A fitted model's guesses for real and hypothetical materials

ML-r2SCAN with HSE06 band edges gives a Se-on-S antisite defect (Se_S) in Mg5SeS4 in I-4m2, No. 119 (in the growth that favours it most) (remark: further charges may be stable) a defect formation energy at mid-gap of 0.00 eV.

ML-DFT (r2SCAN) gives K2HfF6 in P-3m1 a shear modulus of 16.7 GPa.

ML-DFT (r2SCAN) gives iridium ditelluride in Pnma, No. 62 a K0 of 92 GPa.

ML-r2SCAN+rVV10 gives YAgSnTeSe2 in Cmcm, No. 63 a hole effective mass of 0.50 m_0.